Machine-learning estimates, not calculations

Within ML-predicted r2SCAN+rVV10, Pm-3n Nb3Te(110) on Pca21 ZrO2(100) (remark: this method failed a lab check: work of separation) is found to have a work of separation of 2.3 J/m².
Fd-3m LaRu2(111) on P63/mmc Co(10-11) was studied in ML-predicted r2SCAN+rVV10, where its work of separation equals 3.2 J/m².
Within ML-predicted r2SCAN+rVV10, C2/m CoGe(100) on Pmc21 AlGaN2(100) [wurtzite (11-20)] (remark: this method failed a lab check: work of separation) is found to have a work of separation of 1.8 J/m².
Within ML-predicted r2SCAN+rVV10, Pm-3m RuAl(100) on P6/mmm TaB2(10-12) is found to have a work of separation of 5.1 J/m².